Estimates only: a machine-learned model predicted what each named method would give, and no value below is a calculation or measurement. Some random noise has been added.

Method: surrogate r2SCAN+rVV10; property: interfacial work of separation (both surfaces relaxed, impurity retained by the one that binds it more strongly); structure: a film of Pb(111) on scheelite-structured CaMoO4(112) with F at an areal density of 10.1 nm^-2 at the interface (remark: this method failed a lab check: a work of adhesion's change between two substrates); value: 0.7 J/m2.
This section concerns the tellurium-zirconium pair (Te_O–Zr_Sc) in C-type O3Sc2, whose complex binding energy for neutral defects (positive if bound) in surrogate HSE06 hybrid DFT is -0.8 eV.
Our surrogate r2SCAN+rVV10 estimate of the separation energy per unit area (after relaxation, impurity kept on the side that minimizes the energy) for the Rh(001)-on-Si3N4(0001) (β-silicon nitride type) interface carrying 9.0e14 N atoms per square centimetre (remark: this method failed its lab check) is about 1.9 J/m2.
The surrogate r2SCAN meta-GGA functional places the best-site segregation energy (interface minus semiconductor interior) for the Ti_i defect located at the SiGe3(001)/amorphous Ta0.8Zr0.2O2.4 boundary (remark: an idealized interface; a learned potential made the glass) at -2.86 eV.
The relaxed interfacial work of separation that surrogate r2SCAN meta-GGA assigns to an interface holding 4.2 atoms of C per square nanometre between Pb(001) and molybdenum disilicide-structured WSi2(110) (remark: not checked against measurements) is 1.0 J/m2.
In surrogate r2SCAN+rVV10, the work of separation associated with the interface between CuAu(101) and Zr-terminated aluminium diboride-structured ZrB2(0001) containing 0.58 ML of F (remark: this method has passed no lab check, and failed one on pairs that react) is 0.59 J/m2.
For a system consisting of HfO2(-111) (baddeleyite type) covered first with Cr at a dose of 4.6e14 cm^-2 and then with Ta(110) (remark: not checked against measurements), the surrogate r2SCAN meta-GGA film-substrate work of separation (including relaxation, with the impurity remaining on the surface where it is more stable) is 1.3 J/m2.
The table lists the surrogate r2SCAN meta-GGA segregation energy (best interface site versus semiconductor bulk, negative values favour pile-up) for an interface between Al and SiGe(001) containing a single Cr interstitial (remark: an idealized interface) as -2.6 eV.
With surrogate r2SCAN+rVV10, the interfacial work of separation for the CuAu(101)/rutile-structured SnO2(101) interface after the addition of a sheet density of 3.7e14 N atoms per cm² (remark: this method failed a lab check: a work of adhesion's change between two substrates) is 1.64 J/m2.
Result for a germanium–aluminum defect pair (Ge_Zn–Al_i) in IGZO (No. 10, compositionally ordered alloy), surrogate HSE06 hybrid DFT level, Eb (neutral defects, positive means attraction): -0.8 eV.
Using surrogate HSE06 hybrid DFT, we find that the binding energy (> 0 is attractive) for neutral pair from neutral constituents for a S interstitial defect paired with a H atom occupying an As lattice site in cubic BAs (F$\bar{4}$3m, No. 216) is 5.85 eV.
Going by surrogate r2SCAN meta-GGA, the interface segregation energy (lowest-energy interface site minus semiconductor bulk site) for the CuAl/Si(111) heterointerface hosting an extra vanadium atom between lattice sites (remark: an idealized interface) should be about -2.46 eV.
Surrogate HSE06 hybrid DFT | S on O's site next to Se on O's site in InGaZnO4 (P2/m, an ordered alloy) | binding energy (positive if they attract) (between neutral defects) | -0.5 eV
